Estimated by a model fitted to DFT

According to ML-predicted r²SCAN+rVV10, Pbcn FeAl3Si2(100) on I4/mcm CsN3(112) (remark: this method failed a lab check: work of separation) has a work of separation per unit area of 0.6 J/m².
According to ML-predicted r²SCAN+rVV10, rhombohedral RbLuS2(0001) with a 1T-PdTe2(0001) overlayer (remark: this method failed a lab check: work of separation) has a work of separation per unit area of 0.3 J/m².
At the ML-predicted r²SCAN+rVV10 level, cubic TiCoSb(110) with an orthorhombic LaInO3(100) overlayer shows a work of separation per unit area of 2.4 J/m².
At the ML-predicted r²SCAN+rVV10 level, fluorite-type PrH2(111) with an α-W(111) overlayer shows a work of separation per unit area of 2.7 J/m².